Properties predicted by machine learning for materials that may not exist (not simulated directly):

YPt2(100)/ZnSe(110) by ML-r²SCAN+rVV10 with HSE06 band edges (remark: this method failed a lab check) => electron barrier 0.84 eV
InTe(100)/Cu2HgSiSe4(010) by ML-r²SCAN+rVV10 with HSE06 band edges (remark: this method failed a lab check) => electron barrier 0.13 eV
I41md TaAs(001) on I41/a ZrGeO4(001) by ML-r²SCAN+rVV10 with HSE06 band edges (remark: this method failed a lab check) => electron barrier 1.13 eV
SrMg(100)/hexagonal CuAlO2(10-10) by ML-r²SCAN+rVV10 with HSE06 band edges (remark: this method failed a lab check) => electron barrier 0.97 eV
Fm-3m NdSb(100) on Pnma MgB4(100) by ML-r²SCAN+rVV10 with HSE06 band edges (remark: this method failed a lab check; 4f levels left out) => electron barrier 1.12 eV
Pm-3n Nb3Pt(111) on I4/mmm BaO2(001) by ML-r²SCAN+rVV10 with HSE06 band edges (remark: this method failed a lab check) => electron barrier 2.15 eV
Fddd TiSi2(001) on Pnna GeAsSe(001) by ML-r²SCAN+rVV10 with HSE06 band edges (remark: this method failed a lab check) => electron barrier 0.93 eV
TaN(10-10) [P-62m]/Bi2Te2Se(0001) by ML-r²SCAN+rVV10 with HSE06 band edges (remark: this method failed a lab check) => electron barrier -0.79 eV
Co2AlSi2(11-20)/PbCl2(001) by ML-r²SCAN+rVV10 with HSE06 band edges (remark: this method failed a lab check) => electron barrier 1.30 eV
Fm-3m NdSe(100) on Pnma YScO3(100) by ML-r²SCAN+rVV10 with HSE06 band edges (remark: this method failed a lab check; 4f levels left out) => electron barrier 1.75 eV
hexagonal La(0001)/Ga7Te10(01-12) by ML-r²SCAN+rVV10 with HSE06 band edges (remark: this method failed a lab check) => electron barrier 0.63 eV
P213 CoSi(110) on P-4m2 AlGaAs2(112) [zincblende (110)] by ML-r²SCAN+rVV10 with HSE06 band edges (remark: this method failed a lab check) => electron barrier 0.86 eV
MgAu(111)/Zn2SnO4(010) [spinel (110)] by ML-r²SCAN+rVV10 with HSE06 band edges (remark: this method failed a lab check) => electron barrier 0.08 eV
Co2AlSi2(11-20)/LiZnN(110) by ML-r²SCAN+rVV10 with HSE06 band edges (remark: this method failed a lab check) => electron barrier 0.36 eV
TbZn(100)/BaSiN2(010) by ML-r²SCAN+rVV10 with HSE06 band edges (remark: this method failed a lab check; 4f levels left out) => electron barrier 2.24 eV
Ag(100)/AlSb(100) by ML-r²SCAN+rVV10 with HSE06 band edges (remark: this method failed a lab check) => electron barrier 1.10 eV
Ni2Si(100)/HfS2(0001) by ML-r²SCAN+rVV10 with HSE06 band edges (remark: this method failed a lab check) => electron barrier 0.25 eV
TaO2(100)/TeO3(01-12), lattice match 4 by ML-r²SCAN+rVV10 with HSE06 band edges (remark: this method failed a lab check) => electron barrier -0.01 eV
Os(10-10)/triclinic HfZrO4(001) [baddeleyite (001)], lattice match 2 by ML-r²SCAN+rVV10 with HSE06 band edges (remark: this method failed a lab check) => electron barrier 1.91 eV
ScSi(001)/CuInSe2(110) by ML-r²SCAN+rVV10 with HSE06 band edges (remark: this method failed a lab check) => electron barrier -0.16 eV
Pt(111)/Sr2Si(100) by ML-r²SCAN+rVV10 with HSE06 band edges (remark: this method failed a lab check) => electron barrier 0.34 eV
P4/mmm FePt(100) on P2/c InNbO4(110) by ML-r²SCAN+rVV10 with HSE06 band edges (remark: this method failed a lab check) => electron barrier 1.05 eV
NiSb2(110)/LuNbO4(22-1), lattice match 3 by ML-r²SCAN+rVV10 with HSE06 band edges (remark: this method failed a lab check) => electron barrier 1.35 eV
ErMg(100)/CuGaS2(110) by ML-r²SCAN+rVV10 with HSE06 band edges (remark: this method failed a lab check; 4f levels left out) => electron barrier 0.82 eV